# Estimates from a network trained on simulations for materials that may not exist (not calculations)

Crystal  Symmetry  Case  Functional  Remark  Result
cubic Cl3Li13N10P4  Fm-3m  -  ML-r2SCAN  -  electron effective mass m* 0.7 m_e
rhombohedral Be12Cd3Nb2Se19Sn2  R3m  -  ML-r²SCAN+rVV10  -  ΔHf -0.8 eV/atom
monoclinic NiO5S2  C2/c  -  ML-r²SCAN+U+rVV10  -  ΔHf -1.2 eV/atom
amorphous SiO2/HfO2 stack with an oxide layer whose cations are 75% actinium and 25% yttrium  -  -  ML-r2SCAN  a learned potential made the glass; this method failed a lab check; the HfO2 is largely crystalline  threshold voltage shift -0.56 V
Sc5Pb3/GaP(100) interface  -  -  ML-r2SCAN  -  interfacial energy γ -0.8 J m-2
Al(111) on a Zr-terminated orthorhombic perovskite-type SrZrO3(101) substrate  -  -  ML-r²SCAN+rVV10  this method failed a lab check  separation work 1.2 J m-2
monoclinic O6Sc2Te  P21/c  interstitial Sc (Sc(i)) diffusion, ion charge: 3, path: the easiest  ML-r²SCAN on a learned potential's paths  -  activation barrier for hopping 1.8 eV
monoclinic Na2Pt(SO4)2·2H2O  P21/c  (010) facet, from the bulk band edges  ML-HSE06  -  VBM depth below vacuum 6.8 eV
Sn6HfO8  P63mc  (10-10) surface, from the bulk band edges  ML-HSE06  -  VBM depth below vacuum 5.6 eV
rhombohedral F12S2Si  R-3  -  ML-r²SCAN+rVV10  -  hole effective mass mp* 17 m_e
In0.5625Ga0.4375As/CdS0.9375Te0.0625 heterostructure, coherently strained to (001)-oriented InP  -  -  ML-HSE06+SOC  this method failed a lab check  CBM of CdS0.9375Te0.0625 relative to In0.5625Ga0.4375As 0.1 eV
cubic H6IrRb3  Fm-3m  vacancy on the H sublattice (V(H))  ML-DD-RSH-CAM  further charges may be stable  acceptor ionization energy (-/0) 5.0 eV
rhombohedral C2NbTi3  R-3m  migration of the Ti vacancy, path: the easiest  ML-r²SCAN on a learned potential's paths  -  activation barrier for hopping 2.6 eV
Sr3Al3Ge2SbO14  P321  Sn on Sb's site  ML-DD-RSH-CAM  further charges may be stable  acceptor ionization energy (-/0) 2.7 eV
monoclinic In5O12Ru2  C2/m  (24-1) facet, from the bulk band edges  ML-r2SCAN  -  VBM depth below vacuum 5.9 eV
triclinic Cs2Li2O4Si  P-1  (010) facet  ML-r2SCAN  -  VBM depth below vacuum 3.0 eV
tetragonal CGeHgSc2  P4/mmm  (111) facet  ML-r2SCAN  -  WF 4.1 eV
Sr4GeN4  C2  (20-1) surface  ML-r2SCAN  -  VBM depth below vacuum 2.2 eV
amorphous SiO2/HfO2 stack with an oxide layer whose cations are 50% strontium and 50% tungsten  -  -  ML-r2SCAN  a learned potential made the glass; this method failed a lab check; the HfO2 is largely crystalline  threshold voltage shift -0.66 V
amorphous Ge51Si13Sb3Te21Se12  -  -  ML-r²SCAN+D3  a learned potential made the glass  energy of formation 0.0 eV/atom
trigonal Bi2S2Te  P321  (0001) facet  ML-r²SCAN+rVV10  -  surface energy 0.2 J m-2
amorphous As25S15Se60  -  -  ML-HSE06  a learned potential made the glass  predicted E_gap (excl. tail states) 2.3 eV
Ti2VGa2Ir  P4/mmm  -  ML-r2SCAN  -  ΔHf -0.6 eV/atom
CuZn(110) on SnO2-ended BaSnO3(001) (cubic perovskite structure)  -  -  ML-r²SCAN+rVV10 with HSE06 band edges  -  Schottky barrier Φn 0.0 eV
SnWO4(010)/SiC2N4(111) heterostructure  -  -  ML-r²SCAN+rVV10 with HSE06 band edges  -  VBM of SnWO4 relative to SiC2N4 1.0 eV
hexagonal Mo2Re  P6222  interstitial Mo (Mo(i)) diffusion, path: the easiest  ML-r²SCAN on a learned potential's paths  -  activation barrier for hopping 0.3 eV
OS bilayer  -  -  ML-r²SCAN+rVV10  this method failed a lab check  work of adhesion (Wad) 0.23 J m-2
trigonal MoRb6Se13U2V4  P31m  -  ML-HSE06  -  hole effective mass mp* 4 m_e
Sn(100) on a X2 oxyorthosilicate-type Y2SiO5(−111) substrate  -  -  ML-r²SCAN+rVV10 with HSE06 band edges  -  Schottky barrier Φn 2.9 eV
amorphous Si0.83Mg0.17O1.83  -  -  ML-HSE06  a learned potential made the glass  predicted electronic band gap taking tail states into account 5.7 eV
amorphous B0.5Ge0.32Zr0.12Mg0.06O1.69  -  -  ML-r²SCAN+rVV10  a learned potential made the glass  formation energy E_f -2.4 eV/atom
hexagonal Fe3GaZn2  P63/mmc  (0001) facet  ML-RPBE  -  RPBE-calculated oxygen adsorption energy ΔE_O* -0.3 eV